Estimates for ideal, clean interfaces

[surrogate r²SCAN+rVV10] I4/mmm In(101) on P6/mmm YCo5(0001): work of separation W_sep = 2.73 J/m2
[surrogate r²SCAN+rVV10] tetragonal TiAl(110)/cubic LiCl(100) stack (remark: this method failed a lab check: work of separation): work of separation W_sep = 0.43 J/m2
[surrogate r²SCAN+rVV10] CuZn(110) bonded to Al-terminated Ti2AlC(0001) (remark: this method has passed no lab check, and failed one on pairs that react): work of separation W_sep = 2.7 J/m2
[surrogate r²SCAN+rVV10] orthorhombic LaRh(010)/rhombohedral Ag3AsSe3(11-20) stack (remark: this method failed a lab check: work of separation): work of separation W_sep = 1.97 J/m2